Machine-learning estimates for known or invented materials (not first-principles results).

- tetragonal magnesium tungstate in No. 88: ML-PBE0 (remark: without LO-TO splitting) top zone-centre optical mode 952 cm⁻¹
- monoclinic AlGa2MoN5 in No. 9: ML-r2SCANh (remark: without LO-TO splitting) top zone-centre optical mode 914 cm⁻¹
- Ga3CoO6 in P-1: ML-DFT-r2SCAN (remark: without LO-TO splitting) top zone-centre optical mode 765 cm⁻¹
- K4SnTe2P2S6 in P21/c: ML-r2SCAN+rVV10 (remark: without LO-TO splitting) top zone-centre optical mode 569 cm⁻¹
- orthorhombic Sn3ZrO8 in No. 51: ML-DFT-r2SCAN (remark: without LO-TO splitting) top zone-centre optical mode 766 cm⁻¹
- monoclinic Ba2Sc2O5 in No. 12: ML-DFT-r2SCAN (remark: without LO-TO splitting) top zone-centre optical mode 671 cm⁻¹
- hexagonal VFe2ReIr2Ru2 in No. 194: ML-DFT-r2SCAN (remark: without LO-TO splitting) top zone-centre optical mode 276 cm⁻¹
- monoclinic BeCdTe2 in No. 6: ML-r2SCAN+rVV10 (remark: without LO-TO splitting) top zone-centre optical mode 482 cm⁻¹
- triclinic Zn2Fe(PO4)2 in No. 2: ML-r2SCAN+U (remark: without LO-TO splitting) top zone-centre optical mode 1144 cm⁻¹
- rhombohedral Al3TaO7 in No. 160: ML-DFT-r2SCAN (remark: without LO-TO splitting) top zone-centre optical mode 997 cm⁻¹
- CsAuZrSe3 in Cmcm: ML-r2SCAN+rVV10 (remark: without LO-TO splitting) top zone-centre optical mode 218 cm⁻¹
- trigonal Mg2ZnS3 in No. 156: ML-DFT-r2SCAN (remark: without LO-TO splitting) top zone-centre optical mode 377 cm⁻¹
- tetragonal LiCrGeO4 in No. 95: ML-r2SCAN+U (remark: without LO-TO splitting) top zone-centre optical mode 769 cm⁻¹
- BaLuGdTiO6 in F-43m: ML-r2SCANh (remark: without LO-TO splitting) top zone-centre optical mode 771 cm⁻¹
- cubic Sr2ErTaO6 in No. 225: ML-DFT-r2SCAN (remark: without LO-TO splitting) top zone-centre optical mode 867 cm⁻¹
- triclinic K2Hg3Ga2S2Cl6 in No. 2: ML-HSEsol (remark: without LO-TO splitting) top zone-centre optical mode 405 cm⁻¹
- orthorhombic Y2TeO6 in No. 19: ML-DFT-HSE06 (remark: without LO-TO splitting) top zone-centre optical mode 772 cm⁻¹
- orthorhombic Fe5B2 in No. 65: ML-DFT-r2SCAN (remark: without LO-TO splitting) top zone-centre optical mode 772 cm⁻¹
- tetragonal ordered BeTe0.5Se0.5 in No. 115: ML-r2SCAN+rVV10 (remark: without LO-TO splitting) top zone-centre optical mode 560 cm⁻¹
- rhombohedral CaPdF6 in No. 148: ML-DFT-r2SCAN (remark: without LO-TO splitting) top zone-centre optical mode 609 cm⁻¹
- orthorhombic Ba8Y2Zn2Ga2RuTa2W3O30 in No. 71: ML-r2SCAN+U (remark: without LO-TO splitting) top zone-centre optical mode 842 cm⁻¹
- orthorhombic HfNiSi in No. 62: ML-DFT-r2SCAN (remark: without LO-TO splitting) top zone-centre optical mode 396 cm⁻¹
- orthorhombic Sr3Zr3Ga3Ag6Se16 in No. 33: ML-r2SCAN+rVV10 (remark: without LO-TO splitting) top zone-centre optical mode 286 cm⁻¹
- trigonal CrRh2O6 in No. 162: ML-DFT-r2SCAN (remark: without LO-TO splitting) top zone-centre optical mode 634 cm⁻¹
- TiV3FePO12 in Pm: ML-r2SCAN+U (remark: without LO-TO splitting) top zone-centre optical mode 1077 cm⁻¹
- orthorhombic Y2MoO5 in No. 62: ML-r2SCAN+U (remark: without LO-TO splitting) top zone-centre optical mode 723 cm⁻¹
- monoclinic SrAl4Se7 in No. 7: ML-r2SCAN+rVV10 (remark: without LO-TO splitting) top zone-centre optical mode 440 cm⁻¹
- monoclinic SrBe4S5 in No. 12: ML-DFT-r2SCAN (remark: without LO-TO splitting) top zone-centre optical mode 684 cm⁻¹
- orthorhombic Li5AgO4 in No. 70: ML-DFT-r2SCAN (remark: without LO-TO splitting) top zone-centre optical mode 641 cm⁻¹
- MgTaTiAsO8 in C2/m: ML-r2SCAN+U (remark: without LO-TO splitting) top zone-centre optical mode 849 cm⁻¹
- orthorhombic NiRhVS4 in No. 74: ML-DFT-r2SCAN (remark: without LO-TO splitting) top zone-centre optical mode 398 cm⁻¹
- hexagonal boron trichloride in No. 176: ML-r2SCAN+rVV10 (remark: without LO-TO splitting) top zone-centre optical mode 984 cm⁻¹